Estimates from a network trained on simulations for possibly hypothetical materials:

ML-r2SCAN+rVV10 run on C2H12F6N2O6As2Th2 (space group P-1, #2) finished: heat of formation = -1.71 eV atom⁻¹
ML-DFT-HSE06 run on Be3At2I4O18 (space group Imm2, #44) finished: predicted band gap Eg = 3.55 eV
ML-DFT-r2SCAN run on Pd-Cu-Zn compound Pd5Cu2Zn2 (space group Cm, #8) finished: heat of formation = -0.31 eV atom⁻¹
ML-DFT-r2SCAN run on a-Al2O3 with a largely disordered OsMg metal gate (remark: a learned potential made the glass; this method failed a lab check) finished: effective metal work function = 3.66 eV
ML-DFT-r2SCAN run on Pd5B2 on Ge(111) finished: areal energy density of the interface = 0.15 J m⁻²
ML-DFT-r2SCAN run on Gd3HfON3H2 (space group Cmc2_1, #36), (110) surface plane finished: ionization energy = 4.02 eV
an ML model of a dielectric-dependent hybrid+SOC run on La0.5Y0.5Al0.75Sc0.25O3/strontium titanate heterojunction, pseudomorphic on PrScO3(001) (remark: this method failed a lab check) finished: VBO (first layer relative to the second layer) = -0.44 eV
ML-r2SCAN+rVV10 run on Immm Ti3B4(001) on Cmcm MgTi2O5(110) (remark: this method failed a lab check) finished: work of interfacial separation = 2.07 J m⁻²